Surrogate-model predictions for materials that may not exist

With ML-r²SCAN, we obtain for Pt6Cu3Ca4Sr2 (Cmmm) a mean interband ε2 from 800 to 2500 nm of 26.2.
Calculations on Sn2Fe6Mg24Lu5 (Pnma) with ML-r²SCAN yield a mean interband ε2 from 800 to 2500 nm of 48.6.
With ML-r²SCAN, we obtain for AuMo2Ta5C4 (Pm-3m) a mean interband ε2 from 800 to 2500 nm of 44.9.
Calculations on Rh3Cu3CoCrHf (R3m) with ML-r²SCAN yield a mean interband ε2 from 800 to 2500 nm of 50.3.
Calculations on Ba3Y3Br2 (C2/m) with ML-r2SCAN+rVV10 yield a mean interband ε2 from 800 to 2500 nm of 19.3.
Calculations on Rh2NiSc4Si (R-3m) with ML-r²SCAN yield a mean interband ε2 from 800 to 2500 nm of 35.2.
With ML-r²SCAN, we obtain for Zn6PtNiBa2 (Fm-3m) a mean interband ε2 from 800 to 2500 nm of 12.3.
Calculations on Ga3NiMgLa (Pmma) with ML-r²SCAN yield a mean interband ε2 from 800 to 2500 nm of 34.8.
Calculations on Ga5Ti (P6322) with ML-r²SCAN yield a mean interband ε2 from 800 to 2500 nm of 54.8.
Calculations on Sn2YLa (P4/mmm) with ML-r²SCAN yield a mean interband ε2 from 800 to 2500 nm of 29.9.
With ML-r²SCAN, we obtain for SrMgAg4 (F-43m) a mean interband ε2 from 800 to 2500 nm of 34.9.
Calculations on ScCoGa2 (Pnma) with ML-r²SCAN yield a mean interband ε2 from 800 to 2500 nm of 32.6.
With ML-r²SCAN, we obtain for Tb2Y3Si6Ni4 (Pm-3m) a mean interband ε2 from 800 to 2500 nm of 26.7.
With ML-r²SCAN, we obtain for Au3Pd9Ni6Cu15Zn2 (P21/m) a mean interband ε2 from 800 to 2500 nm of 40.5.
Calculations on AuMo24Si7 (Pmma) with ML-r²SCAN yield a mean interband ε2 from 800 to 2500 nm of 54.5.
With ML-r²SCAN, we obtain for ZnAuNb (P-62m) a mean interband ε2 from 800 to 2500 nm of 43.9.
With ML-r²SCAN, we obtain for CuNa2Ge (Cmcm) a mean interband ε2 from 800 to 2500 nm of 10.7.
Calculations on Ni3Zn3Zr4Hf4 (P-6) with ML-r²SCAN yield a mean interband ε2 from 800 to 2500 nm of 41.7.
Calculations on Au5Ca6P (Immm) with ML-r²SCAN yield a mean interband ε2 from 800 to 2500 nm of 25.5.
Calculations on PbInTi2 (P4/mmm) with ML-r²SCAN yield a mean interband ε2 from 800 to 2500 nm of 29.0.
With ML-r²SCAN, we obtain for Y3Ni2Si3 (Cmcm) a mean interband ε2 from 800 to 2500 nm of 27.0.
Calculations on Sn4Au6Ba (P-6) with ML-r²SCAN yield a mean interband ε2 from 800 to 2500 nm of 61.2.
With ML-r²SCAN, we obtain for CuNb3N (Cmcm) a mean interband ε2 from 800 to 2500 nm of 41.4.
With ML-r²SCAN, we obtain for Cu3ZnSi (R-3m) a mean interband ε2 from 800 to 2500 nm of 52.0.